ML estimates for materials that may not exist:

Calculations on the (211) surface of Ti2WZn (Fm-3m) with ML-DFT (r2SCAN) yield a surface formation energy of 2.4 J/m^2. With ML-DFT (r2SCAN), we obtain for the (101) facet of intermetallic SrPdAuAl2 (#129) a surface formation energy of 1.0 J/m^2. With ML-DFT (r2SCAN), we obtain for the (100) facet of intermetallic LiRu3Hg (#63) a surface formation energy of 0.9 J/m^2. With ML-DFT (r2SCAN), we obtain for the (120) facet of Tl2In2Ga2Te9 (thallium indium gallium telluride) (#81) a surface formation energy of 0.3 J/m^2. Calculations on the (010) facet of LiAs3O8 (#14) with ML-DFT (r2SCAN) yield a surface formation energy of 0.8 J/m^2. Calculations on the (100) facet of vanadium arsenide (#109) with ML-DFT (r2SCAN) yield a surface formation energy of 1.8 J/m^2. With ML-DFT (r2SCAN), we obtain for the (11-1) facet of ZrSnO4 (zirconium tin oxide) (#13) a surface formation energy of 1.3 J/m^2. Calculations on the (102) surface of LiGaTe2 (I-42d) with ML-DFT (r2SCAN) yield a surface formation energy of 0.4 J/m^2. With ML-DFT (r2SCAN), we obtain for the (310) surface of TbTl (Pm-3m) a surface formation energy of 1.0 J/m^2. Calculations on the (01-12) facet of Y2GeSe4 (#166) with ML-r2SCAN+rVV10 yield a surface formation energy of 0.4 J/m^2. With ML-DFT (r2SCAN), we obtain for the (0001) facet of La2Ca2I (lanthanum calcium iodide) (#194) a surface formation energy of 0.4 J/m^2. With ML-r2SCAN+rVV10, we obtain for the (100) surface of CrVO4·2H2O (P21/c) a surface formation energy of 0.5 J/m^2. With ML-DFT (r2SCAN), we obtain for the (20-1) facet of B-type samarium oxide a surface formation energy of 1.0 J/m^2. With ML-r2SCAN+rVV10, we obtain for the (0001) surface of PrNHCl (P63mc) a surface formation energy of 0.4 J/m^2. Calculations on the (11-21) facet of UPdSb (uranium palladium antimonide) (#194) with ML-DFT (r2SCAN) yield a surface formation energy of 1.0 J/m^2. With ML-DFT (r2SCAN), we obtain for the (151) facet of intermetallic Cr5Co (#65) a surface formation energy of 2.6 J/m^2. With ML-r2SCAN+rVV10, we obtain for the (100) facet of SbHf5Si5BO24 (#44) a surface formation energy of 1.3 J/m^2. Calculations on the (111) facet of intermetallic SrPd3Cu2 (#65) with ML-DFT (r2SCAN) yield a surface formation energy of 1.4 J/m^2. With ML-DFT (PBEsol), we obtain for the (201) surface of Y6RhTe2 (Pnma) a surface formation energy of 1.0 J/m^2. Calculations on the (113) facet of intermetallic YRh5Al (#123) with ML-DFT (r2SCAN) yield a surface formation energy of 1.9 J/m^2. Calculations on the (101) surface of Cs5Hg19 (I4/m) with ML-DFT (r2SCAN) yield a surface formation energy of 0.2 J/m^2. With ML-DFT (r2SCAN), we obtain for the (21-31) facet of K6Rb4Se5O15 (#146) a surface formation energy of 0.3 J/m^2. With ML-DFT (r2SCAN), we obtain for the (100) facet of Ag16Al15SbTe16S16 (#5) a surface formation energy of 0.4 J/m^2. With ML-r2SCAN+rVV10, we obtain for the (100) surface of Ba16As8SeS3 (P-1) a surface formation energy of 0.6 J/m^2. Calculations on the (001) facet of YZr2Sb (yttrium zirconium antimonide) (#131) with ML-DFT (r2SCAN) yield a surface formation energy of 1.1 J/m^2. With ML-DFT (r2SCAN), we obtain for the (10-14) facet of Rb3F2 (rubidium fluoride) (#166) a surface formation energy of 0.1 J/m^2. Calculations on the (001) facet of Ba5SiSn4Sb2O12 (#4) with ML-DFT (r2SCAN) yield a surface formation energy of 0.5 J/m^2. Calculations on the (001) facet of Lu2SnO5 (lutetium tin oxide) (#63) with ML-DFT (r2SCAN) yield a surface formation energy of 1.2 J/m^2. Calculations on the (11-22) facet of intermetallic Ti6Co7Al16 (#193) with ML-DFT (r2SCAN) yield a surface formation energy of 2.0 J/m^2. Calculations on the (001) facet of LiTl2Se2 (lithium thallium selenide) (#113) with ML-DFT (r2SCAN) yield a surface formation energy of 0.2 J/m^2. With ML-r2SCAN+rVV10, we obtain for the (11-1) facet of CuSe2I6 (#2) a surface formation energy of 0.2 J/m^2. Calculations on the (110) surface of BeB5C8N5 (Cm) with ML-DFT (r2SCAN) yield a surface formation energy of 2.4 J/m^2.